Estimates for ideal, clean interfaces

| Formula | Functional | Remark | Work per unit area to separate the interface into two free surfaces [J m⁻²] |
|---|---|---|---|
| Ti₃AlN(100)/GaP(110) interface | ML-r2SCAN+rVV10 | this method failed a lab check: work of separation | 1.75 |
| Al(111)/ZrW₂(100) interface | ML-r2SCAN+rVV10 | - | 4.63 |
| Zr₃Te(100)/Sr₃Sn₂O₇(100) interface | ML-r2SCAN+rVV10 | this method failed a lab check: work of separation | 1.82 |
| 4H SiC(112̄0)/TiS₃(001) interface | ML-r2SCAN+rVV10 | - | 0.86 |
| ZrB₁₂(100)/Hf₃Ge₂(100) interface | ML-r2SCAN+rVV10 | - | 4.48 |
| P-6m2 NbN(10-10) on P-3m1 Ni2In3(0001) | ML-r2SCAN+rVV10 | - | 1.15 |
| CoGa(110)/YGe₃(010) interface | ML-r2SCAN+rVV10 | - | 2.83 |
| R-3m KLaS2(10-14) on Pm-3m Na3OCl(100) | ML-r2SCAN+rVV10 | - | 1.41 |
| Si(110)/Sb₂S₃(101) interface | ML-r2SCAN+rVV10 | - | 1.34 |
| TaP(101)/SrMg(110) interface | ML-r2SCAN+rVV10 | - | 2.57 |
| I-4 Cu2ZnSnS4(001) on Fm-3m MgO(100) | ML-r2SCAN+rVV10 | - | 0.57 |
| HfGe₂(010)/ThN(111) interface | ML-r2SCAN+rVV10 | - | 3.39 |
| IrO₂(110)/CoPt(100) interface | ML-r2SCAN+rVV10 | - | 2.75 |
| P63/mmc Ti2InN(0001) on Pm-3m BaNbO3(100) | ML-r2SCAN+rVV10 | - | 2.72 |
| Pm-3m TiIr3(111) on P42/mnm MoO2(100) | ML-r2SCAN+rVV10 | - | 2.72 |
| ZrNi₃(101̄0)/SrSn(111) interface | ML-r2SCAN+rVV10 | - | 2.35 |